Sc2Cr3Si4 (space group P1) by ML-r²SCAN → incompressibility 105 GPa
Pr3Ag4Ga4 (space group No. 71) by ML-r²SCAN → incompressibility 77 GPa
BaNdBiO4 (space group No. 160) by ML-r²SCAN → incompressibility 76 GPa
NaMn2FeO6 (space group No. 193) by ML-r2SCAN+U → incompressibility 79 GPa
La3Pt2Bi3 (space group No. 63) by ML-r2SCAN+rVV10 → incompressibility 75 GPa
InZn7 (space group No. 215) by ML-PBEsol → incompressibility 77 GPa
Hg5Mn2Sb8Ga6S28 (space group No. 1) by ML-r²SCAN → incompressibility 27.9 GPa
Ca4Er3S8 (space group C2/m) by ML-r²SCAN → incompressibility 68 GPa
Sc4La2Ga3 (space group No. 12) by ML-r²SCAN → incompressibility 57 GPa
Zr2FePtBi2 (space group No. 122) by ML-r²SCAN → incompressibility 127 GPa
BaRuSn2 (space group No. 63) by ML-r²SCAN → incompressibility 58 GPa
AlAu3Zn2 (space group Fmm2) by ML-r²SCAN → incompressibility 130 GPa